Estimates, from a fitted model

For each compound: ML-estimated isotropic shear modulus [GPa]; ML-estimated bulk modulus [GPa]
Ca3.11Er0.89Bi3 | 25.2 42.2
Eu2Mg4Ni9Sb4As6 | 43.1 86
Ga4Te3 | 22.4 35.8
BaGa2O4 | 37.4 82
Ti0.354V0.531Ni0.112O0.0018 | 39.7 150
Ba0.99Ca0.01Se | 23.1 41.3
Mn2.43Mg0.47Ca0.12Ga1.68Bi0.3Si3O12 | 76 156
Cr2CoC | 112 240